Estimated by a model fitted to DFT

## 4H-SiC, F$_{\mathrm{C}}$-Be$_{\mathrm{i}}$ complex
estimated HSE results
remark: shallow levels aren't counted
ε(3+/2+) − E$_{v}$: 1.18 eV

## rutile GeO2 (P42/mnm), vacancy of O next to interstitial Ge
surrogate HSE results
remark: shallow levels aren't counted
ε(2+/0) − E$_{v}$: 3.43 eV

## α-GaN, Na$_{\mathrm{Ga}}$-Sc$_{\mathrm{Ga}}$ complex
estimated HSE results
remark: shallow levels aren't counted
ε(-/2-) − E$_{v}$: 1.12 eV

## beta-Si$_{3}$N$_{4}$, Y$_{\mathrm{Si}}$-Y$_{\mathrm{Si}}$ complex
ML-predicted HSE results
remark: shallow levels aren't counted
ε(0/-) − E$_{v}$: 0.96 eV

## polar orthorhombic HfO$_{2}$ (Pca2$_{1}$, orthorhombic), Al$_{\mathrm{Hf}}$-Mn$_{\mathrm{Hf}}$ complex
ML-estimated HSE results
remark: shallow levels aren't counted
ε(-/2-) − E$_{v}$: 2.31 eV

## monoclinic Ga$_{2}$O$_{3}$, S$_{\mathrm{O}}$-Sb$_{\mathrm{Ga}}$ complex
surrogate HSE results
remark: shallow levels aren't counted
ε(4+/2+) − E$_{v}$: 0.95 eV

## ordered Hf$_{0.5}$Zr$_{0.5}$O$_{2}$ (Pc, monoclinic), Se$_{\mathrm{O}}$-W$_{\mathrm{Hf}}$ complex, ordered alloy structure
ML-estimated HSE results
remark: shallow levels aren't counted
ε(8+/6+) − E$_{v}$: 0.49 eV

## monoclinic ZrO$_{2}$, Se$_{\mathrm{O}}$-H$_{\mathrm{i}}$ complex
estimated HSE results
remark: shallow levels aren't counted
ε(3+/+) − E$_{v}$: 1.52 eV

## cubic GaAs, Sr$_{\mathrm{Ga}}$-Fe$_{\mathrm{i}}$ complex
ML-predicted HSE results
remark: shallow levels aren't counted
ε(0/-) − E$_{v}$: 1.08 eV

## low quartz (SiO$_{2}$), Al$_{\mathrm{Si}}$-Se$_{\mathrm{O}}$ complex
estimated HSE results
remark: shallow levels aren't counted
ε(+/0) − E$_{v}$: 2.07 eV

## diamond cubic Si (Fd-3m, cubic), Ag$_{\mathrm{Si}}$-O$_{\mathrm{i}}$ complex
ML-predicted HSE results
remark: shallow levels aren't counted
ε(0/-) − E$_{v}$: 0.79 eV

## Mg1 O1 (Fm-3m, cubic), La$_{\mathrm{Mg}}$-Nb$_{\mathrm{Mg}}$ complex
ML-predicted HSE results
remark: shallow levels aren't counted
ε(3+/2+) − E$_{v}$: 3.22 eV

## alpha-Al$_{2}$O$_{3}$ (R-3c, rhombohedral), As$_{\mathrm{Al}}$-V$_{\mathrm{Al}}$ complex
ML-HSE results
remark: shallow levels aren't counted
ε(3-/5-) − E$_{v}$: 6.97 eV

## bixbyite In$_{2}$O$_{3}$, C$_{\mathrm{O}}$-Sc$_{\mathrm{In}}$ complex
ML-HSE results
remark: shallow levels aren't counted
ε(6+/4+) − E$_{v}$: 1.49 eV

## Ga1 In1 O4 Zn1 (P2/m, monoclinic), Li$_{\mathrm{Zn}}$-Mg$_{\mathrm{Ga}}$ complex, ordered alloy structure
ML-predicted HSE results
remark: shallow levels aren't counted
ε(0/-) − E$_{v}$: 0.59 eV

## zinc-blende GaSb (F-43m, cubic), Cd$_{\mathrm{Ga}}$-V$_{\mathrm{Sb}}$ complex
ML-predicted HSE results
remark: shallow levels aren't counted
ε(2+/0) − E$_{v}$: 0 eV